Please note that all values here are machine-learned estimates of the indicated method's results, not actual calculations or measurements. Some random noise has been added.

According to surrogate r2SCAN+rVV10, the work of separation (relaxed separated slabs minus the joined interface, per unit area, with the impurity on its preferred side) for an interface holding an amount of S equivalent to 1/4 ML between Pt(111) and Ni2B(101) (CuAl2 structure) (remark: this method has passed no lab check, and failed one on pairs that react) equals 2.3 J/m².
Surrogate HSE06 predicts the complex binding energy (sum of the two neutral formation energies minus that of the neutral pair) for Hf occupying one Ge site and the B-on-Si substitution in adjacent positions in the SiGe (F-43m) lattice to be 0.6 eV.
If you need the interfacial work of separation (both surfaces relaxed, impurity retained by the one that binds it more strongly) for Rh(111)/SrHfO3(001) (orthorhombic perovskite structure) with 5.3 atoms/nm² of B between film and substrate (remark: this method failed a lab check: a work of adhesion's change between two substrates), surrogate r2SCAN+rVV10 gives 2.15 J/m2.
Turning to F at an interstitial site at the interface that Si(110) forms with VN (remark: an idealized interface), the surrogate r2SCAN dopant segregation energy (best interface site relative to the semiconductor interior, negative if the interface is preferred) amounts to about -1.0 eV.
